Estimates, from a fitted model

For each compound: ML-estimated temperature of fusion [K]; ML-estimated Young's modulus [gigapascals]
Al9Pt3Ru10Sm26 1207 84
As2F6 (R-3c) 297 16.1
La3Y26In9Cu3Ru8 1204 84
Ca4O9Sb2 2294 172
Cr3Pb2Se2 1155 59
B6Eu6FeK4O18 1398 81
MnSi3 1402 278
KO2Sb 939 39.6
Bi2Co3Te2 1003 70
rhodium bromide 730 35.1
HfN4Sr2Zr 2395 269
CdH0.072Na0.168O2 1090 79
K3Sb2 (C2/c) 903 20.1
PtV7 1893 215
AgAlP2Se6 930 41.5
Cs4O4Ru 1027 31.0